compound & space group & method & remark & minimum lattice thermal conductivity [W/(m K)] \\
\hline
Zr2NiSb2 & C2/m & ML-r²SCAN+rVV10 & probably metallic, and in good metals electrons carry most of the heat & 0.76 \\
orthorhombic TiNpTe$_{2}$ & Pnma, No. 62 & ML-r2SCAN meta-GGA & probably metallic, and in good metals electrons carry most of the heat & 0.48 \\
monoclinic Pd$_{5}$TaHfN$_{6}$ & C2/m, No. 12 & ML-r2SCAN meta-GGA & probably metallic, and in good metals electrons carry most of the heat & 1.1 \\
tetragonal Al$_{4}$Nb$_{2}$Sc & I4/mmm, No. 139 & ML-r2SCAN meta-GGA & probably metallic, and in good metals electrons carry most of the heat & 1.3 \\
tetragonal Sn$_{4}$AgPd$_{3}$Sr$_{2}$ & P$\bar{4}$m2, No. 115 & ML-r2SCAN meta-GGA & probably metallic, and in good metals electrons carry most of the heat & 0.48 \\
cubic Sn$_{3}$Pd$_{2}$Mg$_{2}$ & Fm$\bar{3}$m, No. 225 & ML-r2SCAN meta-GGA & probably metallic, and in good metals electrons carry most of the heat & 0.55 \\
trigonal IrTc$_{2}$Sc$_{3}$ & P$\bar{3}$m1, No. 164 & ML-r2SCAN meta-GGA & probably metallic, and in good metals electrons carry most of the heat & 0.8 \\
La3YGa4Ag4Au12 & P-3m1 & ML-r2SCAN meta-GGA & probably metallic, and in good metals electrons carry most of the heat & 0.44 \\
hexagonal HgNa$_{6}$Se$_{4}$ & P6$_{3}$mc, No. 186 & ML-r²SCAN+rVV10 & - & 0.43 \\
monoclinic Ir$_{2}$Rh$_{7}$ & C2/m, No. 12 & ML-r2SCAN meta-GGA & probably metallic, and in good metals electrons carry most of the heat & 1.3 \\
orthorhombic TiCoPdS$_{4}$ & Imma, No. 74 & ML-r2SCAN meta-GGA & probably metallic, and in good metals electrons carry most of the heat & 0.9 \\
hexagonal Rh$_{6}$Ru$_{5}$Ir$_{4}$Cr$_{3}$Mg$_{2}$ & P$\bar{6}$m2, No. 187 & ML-r2SCAN meta-GGA & probably metallic, and in good metals electrons carry most of the heat & 1.2 \\
monoclinic Mo$_{3}$ThNa$_{2}$O$_{12}$ & C2/c, No. 15 & ML-r2SCAN meta-GGA & - & 0.9 \\
cubic Fe$_{3}$MnCa$_{4}$O$_{12}$ & Im$\bar{3}$m, No. 229 & ML-r²SCAN+U & probably metallic, and in good metals electrons carry most of the heat & 2.0 \\
rhombohedral Rh$_{4}$Mg$_{3}$Ba & R$\bar{3}$m, No. 166 & ML-r2SCAN meta-GGA & probably metallic, and in good metals electrons carry most of the heat & 0.68 \\
tetragonal RhLaAsO & P4/nmm, No. 129 & ML-r2SCAN meta-GGA & probably metallic, and in good metals electrons carry most of the heat & 0.78 \\
cubic GaAl$_{2}$Y$_{6}$O & Fm$\bar{3}$m, No. 225 & ML-r2SCAN meta-GGA & probably metallic, and in good metals electrons carry most of the heat & 0.78 \\
tetragonal PtOsRe$_{8}$ & P4/mmm, No. 123 & ML-r2SCAN meta-GGA & probably metallic, and in good metals electrons carry most of the heat & 1.1 \\
tetragonal AlInMnS$_{4}$ & I$\bar{4}$, No. 82 & ML-r²SCAN+rVV10 & - & 0.65 \\
monoclinic Mg$_{24}$Sc$_{5}$ & C2, No. 5 & ML-r2SCAN meta-GGA & probably metallic, and in good metals electrons carry most of the heat & 0.9 \\
monoclinic Sn$_{7}$Mg$_{3}$ & C2/m, No. 12 & ML-r2SCAN meta-GGA & probably metallic, and in good metals electrons carry most of the heat & 0.33 \\
tetragonal PdIr$_{2}$FeV$_{4}$ & P4/nmm, No. 129 & ML-r2SCAN meta-GGA & probably metallic, and in good metals electrons carry most of the heat & 1.1 \\
rhombohedral Mg$_{4}$Ge$_{3}$As & R$\bar{3}$m, No. 166 & ML-r2SCAN meta-GGA & probably metallic, and in good metals electrons carry most of the heat & 0.73 \\
monoclinic Ir$_{3}$Sr$_{2}$Sb$_{5}$ & C2/c, No. 15 & ML-r2SCAN meta-GGA & probably metallic, and in good metals electrons carry most of the heat & 0.54 \\
orthorhombic Au$_{4}$Sr$_{4}$Ba$_{3}$ & Immm, No. 71 & ML-r2SCAN meta-GGA & probably metallic, and in good metals electrons carry most of the heat & 0.24 \\
orthorhombic Al$_{2}$Au$_{6}$Mg & Fmmm, No. 69 & ML-r2SCAN meta-GGA & probably metallic, and in good metals electrons carry most of the heat & 0.52 \\
Mn2Ag4HfSn3 & P-4m2 & ML-r2SCAN meta-GGA & probably metallic, and in good metals electrons carry most of the heat & 0.55 \\
cubic ZnAgCuSc & F$\bar{4}$3m, No. 216 & ML-r2SCAN meta-GGA & probably metallic, and in good metals electrons carry most of the heat & 0.70 \\
monoclinic Ba$_{3}$EuCo$_{3}$H$_{3}$C$_{3}$O$_{12}$ & C2/c, No. 15 & ML-r²SCAN+U & - & 1.0 \\
orthorhombic aluminum niobate & Pnc2, No. 30 & ML-r2SCAN meta-GGA & - & 1.9 \\
monoclinic chromium diphosphide & C2/c, No. 15 & ML-r2SCAN meta-GGA & probably metallic, and in good metals electrons carry most of the heat & 1.7 \\
BaCaAg2P2 & P-3m1 & ML-r²SCAN+rVV10 & - & 0.68 \\